Surrogate-model predictions

{"compound": "polar orthorhombic HfO2", "system": "Cr diffusing interstitially, q = +2", "method": "ML-predicted r2SCAN meta-GGA", "migration barrier [eV]": 2.78}
{"compound": "orthorhombic YF3", "system": "Pt diffusing interstitially, q = +2", "method": "estimated r2SCAN meta-GGA", "migration barrier [eV]": 1.96}
{"compound": "WSe2", "space_group": "P63/mmc", "system": "vanadium migration by the interstitial mechanism, bulk 2H, charge +1", "method": "ML-r2SCAN meta-GGA", "migration barrier [eV]": 1.29}
{"compound": "monoclinic ZrO2", "space_group": "P21/c", "system": "N-F pair (N_i–F_i)", "method": "ML-predicted HSE06 hybrid DFT", "complex binding energy ((F_i-N_i)^2+ formed from F_i^0 + N_i^2+, energy cost of separating the pair) [eV]": 1.31}